Approximate values from a learned model for real and hypothetical materials.

Y4Mn7Si6 (C2/m) by ML-r²SCAN -> interconnect figure of merit ρλ 38.2 ×10⁻¹⁶ Ω m²
Sc<sub>6</sub>GaPd<sub>2</sub>Pt<sub>6</sub> (I-4) by ML-r²SCAN -> interconnect figure of merit ρλ 21.6 ×10⁻¹⁶ Ω m²
Sc6InNi2Bi3Sb (Pm) by ML-r²SCAN -> interconnect figure of merit ρλ 42.4 ×10⁻¹⁶ Ω m²
La<sub>6</sub>Mg<sub>18</sub>Mn<sub>4</sub>Al<sub>9</sub> (Pm-3) by ML-r²SCAN -> interconnect figure of merit ρλ 52.3 ×10⁻¹⁶ Ω m²
Mg<sub>4</sub>Zr<sub>10</sub>In<sub>8</sub>Hg<sub>3</sub>Ge<sub>5</sub> (P-3m1) by ML-r²SCAN -> interconnect figure of merit ρλ 31.0 ×10⁻¹⁶ Ω m²
Ca<sub>2</sub>PtInO<sub>6</sub> (P2<sub>1</sub>/c) by ML-r²SCAN -> interconnect figure of merit ρλ 51.8 ×10⁻¹⁶ Ω m²
VFeBi<sub>4</sub> (C2/m) by ML-r²SCAN -> interconnect figure of merit ρλ 29.4 ×10⁻¹⁶ Ω m²
CrCo<sub>6</sub>Au (P2/m) by ML-r²SCAN -> interconnect figure of merit ρλ 11.1 ×10⁻¹⁶ Ω m²